Rough figures, taken from calculations and perturbed at random

{"compound": "zinc-blende GaAs", "system": "complex of S substituting for As and a vacant As site", "method": "approximate HSE06", "remark": "S_As–v_As can rearrange into a lower defect; v_As can rearrange into a lower defect", "binding energy for E_F pinned at the valence band's top [eV]": -0.24}
{"compound": "4H-SiC", "system": "P occupying one Si site directly beside the O-on-C substitution", "method": "approximate HSE06", "pair binding energy (O_C(+2) + P_Si(+1) → O_C–P_Si(+3)) [eV]": -1.3}
{"compound": "bixbyite Y2O3", "system": "Ge_Y-Hf_Y complex", "method": "approximate HSE06", "energy released by the reaction Ge_Y(-1) + Hf_Y(+1) → Ge_Y–Hf_Y(0) [eV]": 0.92}
{"compound": "monoclinic ZrO2", "system": "one N atom in place of a host O atom directly beside the Ge_Zr substitutional defect", "method": "approximate HSE06", "remark": "the host may rearrange around Ge_Zr–N_O(+7); Ge_Zr–N_O(+7) may not be converged", "binding energy (positive if they attract) (Ge_Zr(+1) + N_O(+5) + h⁺ → Ge_Zr–N_O(+7)) [eV]": 1.9}
{"compound": "α-Al2O3", "space_group": "R-3c", "system": "C on O's site next to N on O's site", "method": "approximate HSE06", "remark": "C_O–N_O(+5) may not be converged; C_O(+4) may not be converged", "reaction energy gain for C_O(+4) + N_O(+1) → C_O–N_O(+5) [eV]": 3.01}
{"compound": "tetragonal SrTiO3", "system": "F on O's site next to La on Sr's site", "method": "approximate HSE06", "remark": "sensitive to the host's soft mode; the perfect host can distort, which the reference lacks", "complex binding energy for total charge +2 [eV]": -0.17}
{"compound": "rhombohedral LaAlO3", "system": "Mg on Al's site next to Sr on La's site", "method": "approximate HSE06", "binding energy for Mg_Al(0) + Sr_La(0) → Mg_Al–Sr_La(0) [eV]": 0.62}
{"compound": "h-BN", "space_group": "P63/mmc", "system": "Mg at a B site next to N substituting for B", "method": "approximate HSE06", "energy released by the reaction Mg_B(-1) + N_B(0) → Mg_B–N_B(-1) [eV]": 0.32}